Surrogate-model predictions

{"compound": "HfZrO4", "space_group": "Pc", "system": "(O_i–Y_Hf) defect complex, ordered alloy", "method": "estimated HSE06 hybrid DFT", "remark": "shallow levels aren't counted", "ε(-/3-) − Ev [eV]": 2.4}
{"compound": "β-Ga2O3", "space_group": "C2/m", "system": "(Cu_i–Mg_Ga) defect complex", "method": "estimated HSE06 hybrid DFT", "remark": "shallow levels aren't counted", "ε(2+/+) − Ev [eV]": 0.27}